ML-r2SCAN+rVV10 gives melt-quenched amorphous Ba0.38Mg0.35Hf0.27O1.27 (remark: a learned potential made the glass) a density of 5.86 g/cm³.